Machine-learning estimates, not calculations

At the ML-estimated r²SCAN+rVV10 level, cubic BaF2(110) on hexagonal BeO(11-20) shows a work of separation W_sep of 0.63 J m-2. According to ML-estimated r²SCAN+rVV10, trigonal ZrTe2(0001) on rhombohedral CuInO2(01-12) (remark: this method failed a lab check: work of separation) has a work of separation W_sep of 0.51 J m-2. At the ML-estimated r²SCAN+rVV10 level, body-centered tetragonal In(110) on cubic TaN(100) shows a work of separation W_sep of 1.15 J m-2. According to ML-estimated r²SCAN+rVV10, hexagonal Mg(10-11) on orthorhombic Ti6Ge5(010) has a work of separation W_sep of 1.82 J m-2. At the ML-estimated r²SCAN+rVV10 level, tetragonal Mo2B(001) on hexagonal HfB2(11-20) shows a work of separation W_sep of 4.98 J m-2. According to ML-estimated r²SCAN+rVV10, cubic Sc3InN(110) on β-Mo2N(001) has a work of separation W_sep of 2.41 J m-2. At the ML-estimated r²SCAN+rVV10 level, cubic ZrO2(111) on orthorhombic K2S3(110) shows a work of separation W_sep of 0.46 J m-2. At the ML-estimated r²SCAN+rVV10 level, P42/mnm IrO2(100) on Im-3 IrSb3(110) (remark: this method failed a lab check: work of separation) shows a work of separation W_sep of 2.39 J m-2. According to ML-estimated r²SCAN+rVV10, orthorhombic SrBi2Ta2O9(100) on orthorhombic SrSnO3(010) has a work of separation W_sep of 1.83 J m-2. At the ML-estimated r²SCAN+rVV10 level, tetragonal YSi2(101) on β-FeSi2(010) (remark: this method failed a lab check: work of separation) shows a work of separation W_sep of 2.11 J m-2. At the ML-estimated r²SCAN+rVV10 level, C2/m NbSb2(001) on P-6m2 WN(10-10) shows a work of separation W_sep of 2.36 J m-2. According to ML-estimated r²SCAN+rVV10, cubic CoSi2(110) on hexagonal Ru7B3(11-20) has a work of separation W_sep of 4.62 J m-2.